crystal	symmetry	method	result
Tl5(PO4)Se(001)	P4/nmm	ML-r2SCAN	isotropic surface stress f (tensile positive) 0.17 N/m
SrIn4SnSe8	R3m	ML-r²SCAN+rVV10	cohesive energy Ec including the spin-orbit interaction 3.38 eV per atom
CdBeS2	Pmc2_1	ML-r2SCAN	mh* along c 1.52 m_0
NaSr7Ti4Sc4N16	P-3m1	ML-r2SCAN	cell volume per atom 14.4 Å³ per atom